Estimated by a model fitted to DFT

formula	symmetry	case	functional	remark	result
germanium	-	O at a site normally held by Ge paired with the Si_Ge substitutional defect at nearest-neighbour distance	ML-estimated HSE06	-	binding energy of the -2 complex 0.48 eV
zinc-blende InP	F-43m	one K atom in an interstitial position as a nearest neighbour of the Sn-on-In substitution	ML-HSE06	shallow levels aren't counted	position of the +2/0 level above the VBM 1.34 eV
monoclinic HfO2	-	P_O-Y_Hf pair	surrogate HSE06	shallow levels aren't counted	+2/+1 transition level relative to the CBM (downward) 3.06 eV
quartz-type GeO2	-	P on Ge's site next to interstitial Na	ML-estimated HSE06	-	neutral complex dissociation energy 2.57 eV